Surrogate-model predictions

crystal & method & remark & interfacial work of separation [J/m2] \\
\hline
Au(001) on B-ended MgB2(0001) (aluminium diboride structure) & estimated r2SCAN+rVV10 & this method has passed no lab check, and failed one on pairs that react & 2.88 \\
cubic V(100)/monoclinic In$_{2}$Si$_{2}$O$_{7}$(110) & estimated r2SCAN+rVV10 & this method failed a lab check: work of separation & 2.93 \\